Estimates, from a fitted model

For each compound: ML-estimated band gap [eV]; ML-estimated thermal conductivity κ [W/(m K)]; ML-estimated low-frequency dielectric constant
CoZnSeO: 1.83 3.5 11.4
Sn0.1Pb0.9Se0.9O0.1: 0.24 0.9 263
LiBiP3.8As0.2O12: 4.75 1.9 11.5
Sr3Li2Se4O12: 4.88 1.4 7.9
NaSc(SO3)2: 5.65 2.5 7.8
Sb2PPb2Se4I5: 1.60 0.46 28.1
SnK2TeO6: 3.31 6.7 13.2
BiZn2PO6: 3.31 1.7 16.1
RbGe2S6: 2.83 1.4 8.3
ScAl0.05B0.95O3 (R-3c): 6.28 19 12.9
NaTaSe3: 0.95 0.8 27.6
BaZr0.68Fe0.32O3 (Pm-3m): 2.45 3.3 35.2
Sb2BiSe4Br: 1.11 0.54 69
CdAgAsS4: 2.16 0.79 11.4
HgBiCsSe3: 1.41 0.30 20.3
Sr1.83Ca0.17NiWO6: 3.16 2.8 17.1
Tb4TiSe3.95Cr0.05O4: 0.21 1.6 26.0
Al0.92Ga0.08As0.559Sb0.441: 1.59 11 11.5
Sc0.1878Ti0.7512V0.089O1.972 (I41/amd): 2.63 3.6 39.1
Sn3PtCa4O12 (P4/m): 3.03 2.4 15.1
BaCdSiS4: 3.74 1.0 9.8
SnAg2SrTe4: 0.77 0.47 17.0
ErNbO4: 4.95 2.9 18.2
Nb2Rb4S11: 2.29 1.0 7.9
MoTmBrO4: 2.79 2.6 10.3
Al1.82Ag0.18S2.8: 3.41 2.6 9.7
LaMg2SbO6: 4.46 3.6 15.2
Ca2NI: 2.86 2.7 12.7
FeLi4Tm2S6: 1.72 1.5 13.6
Mn2SnSe2O2 (P21/m): 1.62 2.0 15.8
Cs3Li3In2F12: 7.44 1.2 7.0
Tl2CoH12Se2O14: 3.35 0.9 7.1